formula; symmetry; system; method; electron work function [eV]
orthorhombic WPd2 (031) surface; Immm; -; ML-r2SCAN meta-GGA; 5.01
hexagonal Sc2Ga (21-30) surface; P6_3/mmc; -; ML-r2SCAN meta-GGA; 3.59
rhombohedral YHf3Ru4 (10-11) surface; R-3m; -; ML-r2SCAN meta-GGA; 3.39
YbBi3; Pm-3m; (110) surface; ML-r2SCAN+rVV10; 4.05